Task: estimate the ML-r2SCAN+rVV10 result for cubic CaO(100)/hexagonal TaB2(10-11) (remark: this method failed a lab check).
Answer: work of separation 1.05 J/m²

Task: estimate the ML-DD-RSH-CAM result for substitutional Se on the Br site in tetragonal AuBr (gold(I) bromide) [I41/amd, no. 141] (remark: further charges may be stable).
Answer: transition level above valence band (0/-1) 1.54 eV

Task: estimate the ML-r2SCAN result for orthorhombic Ge7Hg24Te [Imm2, no. 44].
Answer: energy of formation 0.10 eV per atom

Task: estimate the ML-r2SCAN result for monoclinic Ag5Al4CoCu3Y7 [P21/m, no. 11].
Answer: shear modulus 31.5 GPa

Task: estimate the ML-r2SCAN with HSE06 band edges result for a Te vacancy defect in monoclinic CsRbTe3Ti [C2/m, no. 12] (remark: further charges may be stable).
Answer: transition level above valence band (0/-1) 1.73 eV

Q: What does ML-r2SCAN+rVV10 give for triclinic C20H12F2O4Pb [P-1, no. 2]?
A: The mean electron mass is 5.4 electron masses.

Task: estimate the ML-r2SCAN+rVV10 with HSE06 band edges result for spinel ZnAl2S4(110)/cubic KMgF3(110).
Answer: valence offset (film less substrate) 4.21 eV

Q: What does ML-r2SCAN give for the Pt(O) alloy at 850 K?
A: The free energy of segregation to grain boundaries is -0.46 eV.

Task: estimate the ML-r2SCAN result for rhombohedral Au4MgY3 [R-3m, no. 166].
Answer: plasma frequency 4.49 eV

Q: What does ML-r2SCAN give for orthorhombic Co19IrY4 [Imm2, no. 44]?
A: The predicted band gap is 0.00 eV.

Task: estimate the ML-HSE06 + SOC result for In0.5625Ga0.4375As0.0625P0.9375/GaAs on InP(001) (remark: this method failed a lab check).
Answer: hole barrier from the first layer into the second -0.42 eV

Q: What does ML-r2SCAN+rVV10 give for a rhombohedral HfPtS4(0001) slab [R-3m, no. 166]?
A: The ionization potential is 6.48 eV.

Task: estimate the ML-r2SCAN+rVV10 result for amorphous Zr64P36 oxide (remark: a learned potential made the glass).
Answer: Young's modulus 91 GPa

Q: What does ML-r2SCAN with HSE06 band edges give for WN on AlN(000-1) (remark: this method failed a lab check)?
A: The electron barrier is 2.77 eV.

Q: What does ML-HSE06 + SOC give for the In0.3125Ga0.6875As0.75Sb0.25–In0.4375Ga0.5625As0.75Sb0.25 heterointerface (substrate: Si0.875Ge0.125(001)) (remark: this method failed a lab check)?
A: The hole barrier from the first layer into the second is -0.03 eV.

Q: What does ML-PBEsol + SOC give for tetragonal ordered Ta2.5Nb2.5TiW4 [P-4, no. 81]?
A: The resistivity at 300 K is 18.3 μΩ cm.